Every entry in this file is a machine-learned estimate of what the listed functional would return, not a calculated or measured result. Some random noise has been added.

The ML-estimated hybrid DFT (HSE06) functional places the binding energy (positive if they attract) (between neutral defects) for a magnesium–chlorine defect pair (Mg_Ge–Clᵢ) in α-germanium at about 1.4 eV.
The entry for substitutional antimony at an interface site in the YTe/Si(111) stack (remark: an idealized interface) records the ML-estimated DFT (r2SCAN) dopant segregation energy (best interface site relative to the semiconductor interior, negative if the interface is preferred) as -1.8 eV.
Within ML-estimated hybrid DFT (HSE06), the overall cluster binding energy (all species neutral, positive when more stable than the fully separated parts) for the dopant-decorated vacancy Al2N2V in germanium comes to about 3.9 eV.
Applied to one tungsten atom in an interstitial position at the buried interface of Pd₂Ga-covered Si(110) (remark: an idealized interface), ML-estimated DFT (r2SCAN) gives the energy of segregation (dopant at the optimal interface site minus dopant in the semiconductor) as -2.2 eV.
The ML-estimated r2SCAN+rVV10 prediction for the relaxed adhesion energy (work per area to split the interface, minimized over which surface keeps the impurity) of ζ-Fe2N-structured W₂C(101) covered first with an amount of hydrogen equivalent to 1/3 ML and then with Zn(0001) (remark: this method has passed no lab check, and failed one on pairs that react) is 1.52 J/m2.
